1. Hg0.1875Cd0.8125S/Al0.6875Ga0.3125Sb on InP(001): ML-HSE06 + spin-orbit coupling (remark: this method failed a lab check) valence band discontinuity ΔEv (positive if higher in Hg0.1875Cd0.8125S) -1.78 eV
2. MgTe (P63/mmc), Cr on Te's site, in the growth that favours it most: ML-r²SCAN+rVV10 with HSE06 band edges (remark: further charges may be stable) defect formation energy with EF halfway between the VBM and CBM 2.06 eV
3. AuPb2/α-Ga2O3 (0001) metal-semiconductor junction: ML-r²SCAN with HSE06 band edges (remark: this method failed a lab check) electron Schottky barrier 1.50 eV
4. In0.1875Al0.8125N/In0.1875Al0.625Ga0.1875N on Al0.1875Ga0.8125N(0001): ML-HSE06 + spin-orbit coupling (remark: this method failed a lab check) conduction band discontinuity ΔEc (positive if higher in In0.1875Al0.625Ga0.1875N) -0.17 eV
5. TiAl4Ge2W (Cm, No. 8): ML-r²SCAN predicted band gap Eg 0.00 eV
6. Li2Cd3Ge2Te6 (R-3m, No. 166): ML-r²SCAN+rVV10 (remark: without LO-TO splitting) highest optical phonon frequency at Γ 296 cm⁻¹
7. WTe2 (001)/KTaO3 (110) contact: ML-r²SCAN+rVV10 with HSE06 band edges (remark: this method failed a lab check) electron Schottky barrier 0.43 eV
8. Pd13Te3 (100)/Bi2OS2 (001): ML-r²SCAN+rVV10 (remark: this method failed a lab check) work of interfacial separation 1.52 J m-2